Approximate values from a learned model for known or invented materials:

Ba8UReI8 (barium uranium rhenium iodide) in C2/m | ML-r2SCAN+rVV10 | bare plasma frequency ωpl 0.68 eV
LaSbAs2 in Pm | ML-r2SCAN+rVV10 | bare plasma frequency ωpl 0.62 eV
intermetallic Hf2CuRu4 in Cmcm | ML-DFT (r2SCAN) | plasma energy ħω_p (r2SCAN) 3.38 eV
Ba7PdCo4 in Cm | ML-DFT (r2SCAN) | bare plasma frequency ωpl 1.21 eV
intermetallic FeCr in P4/mmm | ML-DFT (r2SCAN) | bare plasma frequency ωpl 4.30 eV
SNi2GeSi in P4/nmm | ML-DFT (r2SCAN) | bare plasma frequency ωpl 4.49 eV
YFe3Si9 (yttrium iron silicide) in C2/m | ML-DFT (r2SCAN) | bare plasma frequency ωpl 1.85 eV
Ni4Zn2N (nickel zinc nitride) in Cmmm | ML-DFT (r2SCAN) | bare plasma frequency ωpl 3.54 eV
intermetallic TiPdIn5 in P31m | ML-DFT (r2SCAN) | bare plasma frequency ωpl 3.60 eV
PtThSe2 (platinum thorium selenide) in P3m1 | ML-DFT (r2SCAN) | bare plasma frequency ωpl 1.71 eV
Ag5Au6Ge (silver gold germanide) in Immm | ML-DFT (r2SCAN) | bare plasma frequency ωpl 6.03 eV
Sc5Se6S2 in P21 | ML-DFT (r2SCAN) | bare plasma frequency ωpl 1.70 eV